Properties predicted by machine learning for materials that may not exist (not first-principles results):

[ML-hybrid DFT (HSE06)] a-Mg-Al-Ti-O (cation ratio Mg:Al:Ti = 51:41:8) (remark: a learned potential made the glass): predicted gap with tail states = 4.66 eV
[ML-HSE06+SOC] AlGaAs (56.25% Al)/In0.125Al0.125Ga0.75As0.8125Sb0.1875 heterojunction, coherently strained to (001)-oriented GaAs (remark: this method failed a lab check): hole barrier from the first layer into the second = -0.62 eV